Predictions of a model fitted to DFT (not simulated directly):

α-bismuth tetratitanate, aluminum-on-titanium substitution (AlTi), in the growth that favours it most by ML-r²SCAN with HSE06 band edges (remark: further charges may be stable) -> ΔHf (EF = E_VBM + Eg/2) 0.26 eV
Ca2BiInS5 in Cmc21, bismuth-on-indium antisite defect (BiIn), in the growth that favours it most by ML-r²SCAN+rVV10 with HSE06 band edges (remark: further charges may be stable) -> ΔHf (EF = E_VBM + Eg/2) 0.28 eV
MgSe in Fm-3m, Li on Mg's site, in the growth that favours it most by ML-r²SCAN with HSE06 band edges (remark: further charges may be stable) -> ΔHf (EF = E_VBM + Eg/2) -0.27 eV
AgInO2 in R-3m, F on O's site, in the growth that favours it most by ML-r²SCAN with HSE06 band edges (remark: further charges may be stable) -> ΔHf (EF = E_VBM + Eg/2) 0.50 eV
SbO(PO4) in P212121, phosphorus vacancy (VP), in the growth that favours it most by ML-r²SCAN with HSE06 band edges (remark: further charges may be stable) -> ΔHf (EF = E_VBM + Eg/2) 7.72 eV
magnesium tungstate in P2/c, bromine-on-oxygen substitution (BrO), in the growth that favours it most by ML-r²SCAN with HSE06 band edges (remark: further charges may be stable) -> ΔHf (EF = E_VBM + Eg/2) 1.28 eV
La2NICl2 in Ibam, europium-on-lanthanum substitution (EuLa) by an ML model of the study of a defect (r²SCAN, against HSE06's band edges) (remark: further charges may be stable) -> mid-gap defect formation energy in the most favourable chemical-potential limit 0.60 eV
K2LiRhH6 in P-3m1, lithium self-interstitial (Li_i), in the growth that favours it most by ML-r²SCAN with HSE06 band edges (remark: further charges may be stable) -> ΔHf (EF = E_VBM + Eg/2) -0.10 eV
LiTaO2 in P63/mmc, chlorine-on-oxygen substitution (ClO), in the growth that favours it most by ML-r²SCAN with HSE06 band edges (remark: further charges may be stable) -> ΔHf (EF = E_VBM + Eg/2) 3.99 eV
calcium pentafluoroaluminate in P21/c, aluminum-on-calcium antisite defect (AlCa), in the growth that favours it most by ML-r²SCAN with HSE06 band edges (remark: further charges may be stable) -> ΔHf (EF = E_VBM + Eg/2) -0.22 eV
Ba4Nb2O9 in P63/m, N on O's site, in the growth that favours it most by ML-r²SCAN with HSE06 band edges (remark: further charges may be stable) -> ΔHf (EF = E_VBM + Eg/2) 1.53 eV
YVO4 in P2/c, Cu on Y's site, in the growth that favours it most by ML-r²SCAN with HSE06 band edges (remark: further charges may be stable) -> ΔHf (EF = E_VBM + Eg/2) 2.02 eV
RbNpSe2 in R-3m, selenium vacancy (VSe), in the growth that favours it most by ML-r²SCAN with HSE06 band edges (remark: further charges may be stable) -> ΔHf (EF = E_VBM + Eg/2) 0.93 eV
HfSn2S4 in P42/mbc, sulfur vacancy (VS), in the growth that favours it most by ML-r²SCAN with HSE06 band edges (remark: further charges may be stable) -> ΔHf (EF = E_VBM + Eg/2) 1.53 eV
BaCuGaP2 in P21/c, phosphorus-on-copper antisite defect (PCu), in the growth that favours it most by ML-r²SCAN+rVV10 with HSE06 band edges (remark: further charges may be stable) -> ΔHf (EF = E_VBM + Eg/2) 1.79 eV
triclinic bismuth tantalate, iron interstitial (Fe_i) by an ML model of the study of a defect (r²SCAN, against HSE06's band edges) (remark: further charges may be stable) -> mid-gap defect formation energy in the most favourable chemical-potential limit 1.47 eV